Estimates for ideal, clean interfaces

{"formula": "P-1 CaGe2O5(010) on Fm-3m LaN(100)", "xc": "ML-r2SCAN+rVV10", "W_sep [J m-2]": 0.7}
{"formula": "film of Rh(111) on Mo2B(211)", "xc": "ML-r2SCAN+rVV10", "W_sep [J m-2]": 5.5}